Estimates from a network trained on simulations for possibly hypothetical materials (not simulated directly)

We ran ML-DFT-r2SCAN on tetragonal CaFeB4 (I4/mmm) and found that its phonon-limited resistivity at 300 K is 47 μΩ cm. We ran ML-DFT-PBEsol on trigonal Ru2FeMn (P312) and found that its phonon-limited resistivity at 300 K is 46 μΩ cm. We ran ML-DFT-r2SCAN on Ga3Rh8B6 (Fmmm) and found that its phonon-limited resistivity at 300 K is 44 μΩ cm. When Co2VAl (Fm-3m) is calculated with ML-DFT-r2SCAN, the phonon-limited resistivity at 300 K is 33 μΩ cm. We ran ML-DFT-r2SCAN on monoclinic CrAl2C2 (C2) and found that its phonon-limited resistivity at 300 K is 57 μΩ cm. When tetragonal Y5Bi4Se (I4/m) is calculated with ML-DFT-r2SCAN, the phonon-limited resistivity at 300 K is 29 μΩ cm. When Nb3MoAs4 (P-6m2) is calculated with ML-DFT-r2SCAN, the phonon-limited resistivity at 300 K is 34 μΩ cm. When hexagonal PdCd2Ga (P63/mmc) is calculated with ML-DFT-r2SCAN, the phonon-limited resistivity at 300 K is 9 μΩ cm. When monoclinic Li2Pt2As (C2/c) is calculated with ML-DFT-r2SCAN, the phonon-limited resistivity at 300 K is 29 μΩ cm. When Zr16Ti4As3Se (P4/mcc) is calculated with ML-DFT-r2SCAN, the phonon-limited resistivity at 300 K is 131 μΩ cm. We ran ML-DFT-PBEsol on Nb2S (Cmcm) and found that its phonon-limited resistivity at 300 K is 63 μΩ cm. We ran ML-DFT-r2SCAN on Ge4Mo3N9 (Pm) and found that its phonon-limited resistivity at 300 K is 43 μΩ cm. When hexagonal AlB2 (P6/mmm) is calculated with ML-DFT-r2SCAN, the phonon-limited resistivity at 300 K is 3.8 μΩ cm. When monoclinic GeTiTe4 (P2/m) is calculated with ML-PBEsol with spin–orbit coupling, the phonon-limited resistivity at 300 K is 73 μΩ cm. When tetragonal Mn2PdSb6 (P42/mmc) is calculated with ML-PBEsol with spin–orbit coupling, the phonon-limited resistivity at 300 K is 65 μΩ cm. When cubic ZrPt3 (Pm-3m) is calculated with ML-PBEsol with spin–orbit coupling, the phonon-limited resistivity at 300 K is 13 μΩ cm. We ran ML-PBEsol with spin–orbit coupling on orthorhombic Nb2Cr6Ga3Cu4 (Pmc21) and found that its phonon-limited resistivity at 300 K is 97 μΩ cm. We ran ML-PBEsol with spin–orbit coupling on LaMg2Pt (Cmcm) and found that its phonon-limited resistivity at 300 K is 48 μΩ cm. We ran ML-PBEsol with spin–orbit coupling on trigonal SrZn2Sb2 (P-3m1) and found that its phonon-limited resistivity at 300 K is 54 μΩ cm. When cubic VCo2Cu (Fm-3m) is calculated with ML-DFT-r2SCAN, the phonon-limited resistivity at 300 K is 17 μΩ cm. When tetragonal V3Te2 (I4/mmm) is calculated with ML-PBEsol with spin–orbit coupling, the phonon-limited resistivity at 300 K is 55 μΩ cm. When tetragonal Sc2Ir5P2 (P4/mmm) is calculated with ML-DFT-r2SCAN, the phonon-limited resistivity at 300 K is 36 μΩ cm. When tetragonal Zr3MnCu3I6O19 (I4mm) is calculated with ML-DFT-r2SCAN, the phonon-limited resistivity at 300 K is 88 μΩ cm. When ZrCuAs3 (I4mm) is calculated with ML-DFT-PBEsol, the phonon-limited resistivity at 300 K is 23 μΩ cm. We ran ML-DFT-r2SCAN on orthorhombic Sc2Ag (Pnma) and found that its phonon-limited resistivity at 300 K is 100 μΩ cm. When Sr6PdPt (Amm2) is calculated with ML-DFT-r2SCAN, the phonon-limited resistivity at 300 K is 34 μΩ cm. When tetragonal TiCoIn5 (P4/mmm) is calculated with ML-DFT-r2SCAN, the phonon-limited resistivity at 300 K is 26 μΩ cm. We ran ML-DFT-r2SCAN on orthorhombic Mg16ZrSc7Cu2Rh14 (Cmmm) and found that its phonon-limited resistivity at 300 K is 15 μΩ cm. When tetragonal Ca3La2Ga2B3 (I-4) is calculated with ML-DFT-r2SCAN, the phonon-limited resistivity at 300 K is 142 μΩ cm. When cubic BaNiSi (P213) is calculated with ML-DFT-r2SCAN, the phonon-limited resistivity at 300 K is 46 μΩ cm. We ran ML-DFT-r2SCAN on tetragonal Ca2Zn6CdO2 (P4/nmm) and found that its phonon-limited resistivity at 300 K is 21 μΩ cm. We ran ML-DFT-PBEsol on Zr2Si (I4/mcm) and found that its phonon-limited resistivity at 300 K is 21 μΩ cm.